According to ML-r2SCAN, the Sr3Si6O12N2(11-21) surface in P-3 has an energy of occupied surface states above the valence band maximum of 0.7 eV.